Estimated by a model fitted to DFT

{"formula": "Sn(100)/Al-ended aluminium diboride-structured AlB2(0001) interface", "xc": "estimated r2SCAN+rVV10", "remark": "this method has passed no lab check, and failed one on pairs that react", "ideal work of separation (W_sep) [J m⁻²]": 1.23}
{"formula": "P42/mnm GeO2(100) on C2/c SrGa4O7(100)", "xc": "estimated r2SCAN+rVV10", "separation work [J m⁻²]": 1.38}
{"formula": "Ti3Al(10-10) deposited on Cu2GeTe3(010)", "xc": "estimated r2SCAN+rVV10", "separation work [J m⁻²]": 2.3}
{"formula": "HfB2(11-20) deposited on LaCu2(10-11)", "xc": "estimated r2SCAN+rVV10", "separation work [J m⁻²]": 3.27}
{"formula": "Ca(111) on ZrO2(110) (polar orthorhombic hafnia structure)", "xc": "estimated r2SCAN+rVV10", "remark": "this method failed a lab check: a work of adhesion's change between two substrates", "ideal work of separation (W_sep) [J m⁻²]": 1.65}
{"formula": "Pm-3m LaZn(100) on P-3m1 BaMg2P2(0001)", "xc": "estimated r2SCAN+rVV10", "remark": "this method failed a lab check: work of separation", "separation work [J m⁻²]": 1.39}
{"formula": "MoP(10-11) deposited on TeO3(0001)", "xc": "estimated r2SCAN+rVV10", "remark": "this method failed a lab check: work of separation", "separation work [J m⁻²]": 4.55}
{"formula": "TlBr(110) deposited on IrF3(01-12)", "xc": "estimated r2SCAN+rVV10", "separation work [J m⁻²]": 1.16}